Estimates for ideal, clean interfaces

| Crystal | Theory | Remark | Work of separation [J/m²] |
|---|---|---|---|
| hexagonal Be(0001)/tetragonal Ba₂OTe(001) | surrogate r2SCAN+rVV10 | this method failed a lab check: work of separation | 0.59 |
| tetragonal FePt(101)/chalcopyrite CuAlTe₂(110) | surrogate r2SCAN+rVV10 | this method failed a lab check: work of separation | 1.54 |
| fcc Pt(111)/orthorhombic HfSi₂(021) | surrogate r2SCAN+rVV10 | - | 4.45 |
| Fm-3m Cu(111) on Im-3m Ta(111) | surrogate r2SCAN+rVV10 | - | 3.56 |
| fcc Cu(111)/rhombohedral As(0001) | surrogate r2SCAN+rVV10 | - | 1.35 |
| Ba(110) coating on RuO₂(100) | surrogate r2SCAN+rVV10 | this method has passed no lab check, and failed one on pairs that react | 3.25 |
| cubic DyH₂(111)/trigonal SiO₂(101̄0) | surrogate r2SCAN+rVV10 | this method failed a lab check: work of separation | 2.73 |
| hexagonal Cd(101̄0)/cubic K₂Se(111) | surrogate r2SCAN+rVV10 | this method failed a lab check: work of separation | 0.46 |